Machine-learning estimates, not calculations

According to estimated r2SCAN, interstitial Co (Co<sub>i</sub>) diffusion in zircon-type HfSiO<sub>4</sub> in I4<sub>1</sub>/amd (charge state +2) has a migration barrier of 0.58 eV.
At the ML-predicted HSE06 level, the P-Nb pair (P<sub>Hf</sub>–Nb<sub>Hf</sub>) in monoclinic HfO<sub>2</sub> (remark: shallow levels aren't counted) shows a (2-/4-) CTL above the VBM of 5.2 eV.